Throughout this document, values are a machine-learned model's estimates of what the named functional would produce, not calculations or measurements. Some random noise has been added.

Evaluating the pair binding energy for the nearest-neighbour pair of the Fe interstitial and B substituting for Si in SiGe (remark: all defects neutral) with ML-estimated HSE06 gives about 1.1 eV.
If ML-estimated HSE06 is used for an interstitial N atom and Nb at a site normally held by Si side by side in silicon (remark: all defects neutral), the resulting defect-pair binding energy is 2.22 eV.
In the case of Mn at an interstitial site attached to a monovacancy with two Be substituted in its first shell in silicon, the neutral-interstitial binding energy from ML-estimated HSE06 is 2.1 eV.
For Ge containing As substituting for Ge and interstitial Ag as nearest neighbours (remark: all defects neutral), the ML-estimated HSE06 defect-defect binding energy is 0.3 eV.
Note on Ga at a site normally held by Si paired with substitutional Fe on the Ge site at nearest-neighbour distance in SiGe, ordered as zinc blende (the real alloy is random) (remark: all defects neutral): defect-defect binding energy with ML-estimated HSE06 is -0.1 eV.
For the binding energy (energy released when two neutral defects form a neutral pair) of the Mg_Ge substitutional defect and Mo at an interstitial site side by side in germanium, ML-estimated HSE06 yields 1.96 eV.
Evaluating the neutral-pair binding energy (positive when the pair is more stable than its separate neutral parts) for a pair of adjacent defects in SiGe, ordered as zinc blende (the real alloy is random) comprising the As-on-Si substitution and one Sb atom in place of a host Ge atom with ML-estimated HSE06 gives about 0.32 eV.
Going by ML-estimated HSE06, the cumulative binding energy for the Ge2Sb2V cluster in Si (Fd-3m) (remark: all defects neutral) should be 3.9 eV.
The predicted neutral complex binding energy for the 1NN complex of Au at an interstitial site with Re at a site normally held by Ge in Ge (Fd-3m), using ML-estimated HSE06, is 1.2 eV.
With exchange and correlation described by ML-estimated HSE06, the binding energy of the added interstitial for the SeV complex in germanium after capturing an extra S atom between lattice sites (remark: all defects neutral) is 3.03 eV.
For reference, the ML-estimated HSE06 neutral-state binding energy for the 1NN complex of one Pd atom in place of a host Ge atom with a single Sn atom replacing Si in SiGe, ordered as zinc blende (the real alloy is random) is about 0.0 eV.
At the ML-estimated HSE06 level, the neutral complex binding energy for Ti on the Ge sublattice as a nearest neighbour of the Na_i defect in Ge is 0.5 eV.
For reference, the ML-estimated HSE06 defect-defect binding energy for an extra Sc atom between lattice sites in the first coordination shell of a single Nb atom replacing Si in Si (Fd-3m) (remark: all defects neutral) is about 1.1 eV.
Question: For the complex formed when the Sc interstitial joins the BeV complex in Si (Fd-3m), what is the interstitial detachment energy (cost of moving the added interstitial far from the cluster, all species neutral) in ML-estimated HSE06? Answer: 4.2 eV.
Modelling a single Zn interstitial next to one Ag atom in an interstitial position in SiGe with ML-estimated HSE06, one finds that the neutral-pair binding energy is 0.5 eV.
We report the ML-estimated HSE06 pair binding energy for SiGe with one Al atom in an interstitial position sitting right next to Pd substituting for Si (remark: all defects neutral) as about 2.49 eV.
The interstitial binding energy (relative to the existing neutral cluster and a distant neutral interstitial, positive if bound) that ML-estimated HSE06 assigns to one Au atom in an interstitial position added to a vacancy with three Sn on neighbouring lattice sites in Si is 3.4 eV.
